Approximate values: calculated results with some random noise added.

In the case of In0.25Al0.75Sb/AlAs0.0625Sb0.9375 on GaSb(001), the VBO (In₀.₂₅Al₀.₇₅Sb relative to AlAs₀.₀₆₂₅Sb₀.₉₃₇₅) from approximate HSE06 + spin-orbit coupling is 0.3 eV.
This section concerns a tetragonal BaSe₃(100)/rhombohedral Al₄C₃(0001) heterostructure, whose CBO (BaSe₃ relative to Al₄C₃) in approximate r2SCAN+rVV10 with HSE06 band edges is -1.2 eV.
This section concerns Ge on Ga's site next to interstitial H in beta-Ga2O3 (C2/m), whose binding energy of the complex ((Ge_{Ga}–Hᵢ)[+2] from Ge_{Ga}[+1] + Hᵢ[+1], > 0 is attractive) in approximate HSE06 is about -0.69 eV.
Property: upper limit of the migration energy for three-dimensional diffusion; system: Sb migration by the interstitial mechanism in SnO (P4/nmm, tetragonal, charge -1); approximate r2SCAN value: 1.06 eV.
The approximate HSE06 + spin-orbit coupling change in electron Schottky barrier height for a substitutional In atom on Ge site 4 of atomic plane 1, coordinated by 3 Ti and 3 Si, in wide sample 4 of an amorphous Ti₀.₅₀(Si,Ge)0.50 contact to Si₀.₅Ge₀.₅ is 0.00 eV.
The approximate r2SCAN minimum segregation energy for Ca dissolved in Ru at 600 K is -1.5 eV.
We consider a bilayer with HfSe₂ on top of MoₓW₁₋ₓTe₂ (x = 0.5), for which the approximate r2SCAN+rVV10 with HSE06 band edges CBO (HfSe₂ relative to Mo₀.₅W₀.₅Te₂) is about -0.78 eV.
Going by approximate HSE06 + spin-orbit coupling, the CBO (Al₀.₁₈₇₅Ga₀.₈₁₂₅As₀.₀₆₂₅Sb₀.₉₃₇₅ relative to In₀.₃₁₂₅Ga₀.₆₈₇₅As₀.₃₁₂₅Sb₀.₆₈₇₅) for In₀.₃₁₂₅Ga₀.₆₈₇₅As₀.₃₁₂₅Sb₀.₆₈₇₅/Al₀.₁₈₇₅Ga₀.₈₁₂₅As₀.₀₆₂₅Sb₀.₉₃₇₅ grown on AlSb(001) should be about 0.38 eV.
With the approximate HSE06 functional, the metastable (+7/+6) thermodynamic transition level above the valence band edge for the C–Ti complex (C_{O}–Ti_{In}) in bixbyite In₂O₃ (Ia3̄) (remark: C_O–Ti_In(+7) has rearranged away from the named sites; the host may rearrange around C_O–Ti_In(+7); C_O–Ti_In(+7) may not be converged) works out to 1.8 eV.
Density functional theory with approximate r2SCAN puts the work of separation with slabs frozen at the interface geometry for a crystalline HfNbN₂/a-HfSiO₄ gate stack, with 2 O/nm² at the interface (remark: a learned potential made the glass) at 2.37 J/m².
With approximate r2SCAN+rVV10 with HSE06 band edges, the Schottky barrier height for holes for the tetragonal TiAl₃(112)/rhombohedral RhF₃(011̄2) interface (remark: this method failed a lab check: a barrier's change between two metals on one substrate) is 1.74 eV.
